Estimates for ideal, clean interfaces

With ML-r2SCAN+rVV10, we obtain for a Co2MnSi(111)/Ni3S2(10-11) junction an ideal work of separation of 2.84 J/m^2.
With ML-r2SCAN+rVV10, we obtain for Co(0001)/Ca-terminated CaTiO3(010) (remark: this method failed a lab check: a work of adhesion's change between two substrates) an ideal work of separation of 1.17 J/m^2.